Machine-learning estimates, not calculations

Formula & Theory & Remark & Work of separation [J/m²] \\
\hline
Pd$_3$Sn(110)/LiAlSi(110) interface & ML-estimated r2SCAN+rVV10 & this method failed a lab check: work of separation & 2.85 \\
Mo$_3$Ga(100)/ZrRu(110) interface & ML-estimated r2SCAN+rVV10 & - & 4.04 \\
Mo$_3$B$_2$(100)/WP$_2$(021) interface & ML-estimated r2SCAN+rVV10 & - & 4.15 \\
AlB$_2$(10$\bar{1}$2)/SnSe(111) [Cmcm] interface & ML-estimated r2SCAN+rVV10 & this method failed a lab check: work of separation & 1.05 \\